compound & theory & remark & predicted optical band gap (Tauc) [eV] \\
\hline
a-Sb₄₁S₅₉ & ML-r2SCAN with HSE06's shift & a learned potential made the glass; this method failed a lab check & 1.76 \\
amorphous 63Al₂O₃-37Ga₂O₃ (mol%) & ML-r2SCAN with HSE06's shift & a learned potential made the glass; this method failed a lab check & 4.31 \\
amorphous 68.4ZrO₂-31.6K₂O (mol%) & ML-r2SCAN with HSE06's shift & a learned potential made the glass; this method failed a lab check & 5.05 \\
amorphous 70.4HfO₂-23.5Ta₂O₅-6.2SiO₂ (mol%) & ML-r2SCAN with HSE06's shift & a learned potential made the glass; this method failed a lab check & 4.93 \\
a-Nb₀.₇₂Zr₀.₂₈O₁.₂₀₅N₀.₇₇ & ML-r2SCAN with HSE06's shift & a learned potential made the glass; this method failed a lab check & 3.01 \\
a-Ge₃₂Ga₃₁Te₂₈S₉ & ML-r2SCAN with HSE06's shift & a learned potential made the glass; this method failed a lab check & 0.75 \\
amorphous 36.1In₂O₃-50.3SiO₂-13.6SnO₂ (mol%) & ML-r2SCAN with HSE06's shift & a learned potential made the glass; this method failed a lab check & 3.16 \\
a-Zr₁₃Se₅₀Te₃₇ & ML-r2SCAN with HSE06's shift & a learned potential made the glass; this method failed a lab check & 0.89 \\
amorphous Ta51Bi32Cu9Pb8 oxide & ML-r2SCAN with HSE06's shift & a learned potential made the glass; this method failed a lab check & 3.98 \\
a-P₃₁Se₆₉ & ML-r2SCAN with HSE06's shift & a learned potential made the glass; this method failed a lab check & 1.69 \\
amorphous Se67Al33 oxide & ML-r2SCAN with HSE06's shift & a learned potential made the glass; this method failed a lab check & 4.74 \\
amorphous Ga32Sb28Te35Se5 & ML-r2SCAN with HSE06's shift & a learned potential made the glass; this method failed a lab check & 0.65 \\